A fitted model's guesses for materials that may not exist (not calculations):

O2 Sb1 Se1 Y4 (P2/m)
functional: ML-r2SCAN+rVV10
average interband ε₂ between 800 and 2500 nm: 17

Ac6 Se3 Si2 Sn1 (C2/m)
functional: ML-r²SCAN
formation energy with SOC: -1.5 eV/atom

Ba2GaSnBi (Pmmn)
functional: ML-r2SCAN+rVV10
product of bulk resistivity and mean free path (ρ_0λ) along the optimal axis: 61 ×10⁻¹⁶ Ω m²

P1 S3 Sc4 (Pm3̄m)
functional: ML-r²SCAN
modulus of elasticity: 169 GPa